Mg3PdGa3 [C2/m] by ML-r2SCAN meta-GGA => imaginary part of the interband dielectric function at 0.75 eV 60
Ca3CrSn2O9 [C2/m] by ML-r2SCAN+U => T_D 614 K
Cd2PdO4 [Imma] by ML-r2SCAN meta-GGA => electronic band gap at the r2SCAN level without SOC 0.56 eV
BaPd(SO4)2 [C2/m] by ML-r2SCAN meta-GGA => hole polaron coupling constant (Froehlich alpha) 11.5
Sr2ScCrO6 [P21/c] by ML-r2SCAN+U => predicted band gap volume deformation potential -0.01 eV
Fe3GaO [R-3m] by ML-r2SCAN meta-GGA => imaginary part of the interband dielectric function at 2 eV 18.7
melilite-type Sr2CuSi2O7 by ML-r2SCAN meta-GGA => Weiss temperature -13 K
Na2SbCl3Br2 [P-1] by ML-r2SCAN+rVV10 shifted to the HSE06 gap => linear absorption coefficient (direct transitions, 589 nm) 0.0 per μm
NdZrSb [I4/mmm] by ML-r2SCAN meta-GGA => volume-normalised absorption cross-section of a small spherical particle in water over 400–700 nm 16.1 μm²/μm³
Sr2RhZn3Sb4 [P-4m2] by ML-r2SCAN meta-GGA => largest principal value of ω_p 5.07 eV
Ca3Ga2PdAu3 [I4/mmm] by ML-r2SCAN meta-GGA => elastic constant C12 59 GPa
Ac2O2S [Pnnm], neutral vacancy on the actinium sublattice by ML-r2SCAN meta-GGA => net magnetic moment of the vacancy supercell relative to the pristine supercell 1.276 Bohr magnetons